These calculated values have been blurred a little, so none is exact

Compound, Symmetry, System, Theory, Remark, Result
GaN, -, "As hopping between interstitial positions, charge state +3", approximate r2SCAN, -, migration barrier (within the (0 0 1) plane) 0.67 eV
TiO2, "P42/mnm, No. 136", "Pt hopping between interstitial positions, rutile, charge state +2", approximate r2SCAN, -, migration barrier (along [0 0 1]) 0.83 eV
HfO2, "Pca21, No. 29", "Au hopping between interstitial positions, polar orthorhombic, charge state +3", approximate r2SCAN, -, migration barrier (along [0 0 1]) 1.55 eV
ordered Si0.5Ge0.5, "F-43m, No. 216", "B hopping between interstitial positions, ordered zinc-blende, charge state -1", approximate r2SCAN, -, migration barrier (in all three dimensions) 0.43 eV
GeO2, "P42/mnm, No. 136", "migration of the Al_{Ge}–V_{Ge} pair, rutile, charge state -5", approximate r2SCAN, "The guest and the vacancy have formal charges of one sign, so they may repel, and be kept together only by the definition", migration barrier (along [1 -1 0]) 2.79 eV
ordered Hf0.5Zr0.5O2, "Pc, No. 7", "Br hopping between interstitial positions, ordered ferroelectric, charge state -1", approximate r2SCAN, "In r2SCAN a form with the displaced host atom further from the guest, or the host further rearranged, lies up to 0.6 eV below the lowest compact form", migration barrier (along [1 0 0]) 1.64 eV
ZnS, "F-43m, No. 216", "Au hopping between interstitial positions, zinc-blende, charge state +1", approximate r2SCAN, -, migration barrier (in all three dimensions) 0.73 eV
BN, P63/mmc, "Ru migration by the interstitial mechanism, hexagonal, charge +2", approximate r2SCAN, -, migration barrier (within the (0 0 1) plane) 2.73 eV